# A fitted model's guesses for known or invented materials (not first-principles results)

ML-r2SCAN+D3 predicts that amorphous Ge$_{3}$Si$_{11}$As$_{20}$Te$_{39}$Se$_{27}$ (remark: a learned potential made the glass) has a predicted E$_{gap}$ (excl. tail states) of 1.31 eV.
ML-r2SCAN+U predicts that Mg$_{4}$Mn$_{5}$Te$_{3}$O$_{18}$ [P$\bar{1}$] has an electron effective mass m* of 0.46 m_0.
ML-HSE06 + spin-orbit coupling gives GaAs$_{0.4375}$P$_{0.0625}$Sb$_{0.5}$/Ga$_{0.625}$In$_{0.375}$As on a (001) AlAs$_{0.5}$P$_{0.5}$ substrate (remark: this method failed a lab check) a valence band step from In$_{0.375}$Ga$_{0.625}$As to GaAs$_{0.4375}$P$_{0.0625}$Sb$_{0.5}$ of 0.48 eV.
ML-r2SCAN+rVV10 gives amorphous 56.2Al$_{2}$O$_{3}$·43.8HfO$_{2}$ (remark: a learned potential made the glass) a density of 5.38 g/cm3.
ML-r²SCAN gives the (111) surface of HfFeCoSiTc4 [Fm-3m] an E$_{surf}$ of 2.58 J/m².
ML-r2SCAN with HSE06 band edges predicts that the interface between HfZn$_{2}$ and InGaP$_{2}$(110) (remark: this method failed a lab check) has a Schottky barrier Φ$_{n}$ of 0.73 eV.
ML-r²SCAN predicts that a dilute Pt solute in Rh [Fm-3m] has a heat of solution ΔH$_{sol}$ from the pure element of -0.08 eV.
ML-r2SCAN+U gives the lithium mercury vanadium oxide LiHgVO$_{4}$ [Cmcm] a predicted E$_{gap}$ of 2.57 eV.